Estimates for ideal, clean interfaces

[ML-r²SCAN+rVV10] film of Zr₅Al₃C(101̄0) on MgO₂H₂(0001) (remark: this method failed a lab check: work of separation): work of separation per unit area = 0.4 J/m2
[ML-r²SCAN+rVV10] film of ZrMo₂O₈(001) on BaB₂Se₆(001): work of separation per unit area = 0.4 J/m2
[ML-r²SCAN+rVV10] film of YPt₂(110) on BeTe(110) (remark: this method failed a lab check: work of separation): work of separation per unit area = 1.5 J/m2
[ML-r²SCAN+rVV10] film of ZrB₁₂(110) on Cs₂ZrCl₆(110) (remark: this method failed a lab check: work of separation): work of separation per unit area = 0.5 J/m2
[ML-r²SCAN+rVV10] film of Cr₃C₂(100) on Pd₃Sn(110): work of separation per unit area = 3.7 J/m2
[ML-r²SCAN+rVV10] film of Hf(0001) on Sr-terminated SrZrO₃(101) (orthorhombic perovskite structure) (remark: this method failed a lab check: a work of adhesion's change between two substrates): interface separation energy = 1.4 J/m2
[ML-r²SCAN+rVV10] Pbam PbZrO3(001) on I4/mmm Ba3In2O6(001): work of separation per unit area = 2.7 J/m2
[ML-r²SCAN+rVV10] film of Cu(110) on RbLuS₂(101̄4) (remark: this method failed a lab check: work of separation): work of separation per unit area = 0.9 J/m2
[ML-r²SCAN+rVV10] film of TiO(201̄) on Y₂BiO₂(101): work of separation per unit area = 1.4 J/m2
[ML-r²SCAN+rVV10] film of Ag(110) on NbIr₃(111): work of separation per unit area = 2.8 J/m2
[ML-r²SCAN+rVV10] I4/mcm Ir3Si(001) on P21/c TaON(100) (remark: this method failed a lab check: work of separation): work of separation per unit area = 2.1 J/m2
[ML-r²SCAN+rVV10] film of CaO(100) on KI(100): work of separation per unit area = 0.3 J/m2
[ML-r²SCAN+rVV10] film of Dy₂O₂Te(103) on SrF₂(110): work of separation per unit area = 0.8 J/m2
[ML-r²SCAN+rVV10] Fd-3m La2Hf2O7(110) on Pbcn MgTe2O5(001): work of separation per unit area = 0.8 J/m2
[ML-r²SCAN+rVV10] film of Ti(0001) on ErMg(100): work of separation per unit area = 2.9 J/m2
[ML-r²SCAN+rVV10] film of Nb₄N₅(100) on Ni₃Se₂(101̄1): work of separation per unit area = 1.5 J/m2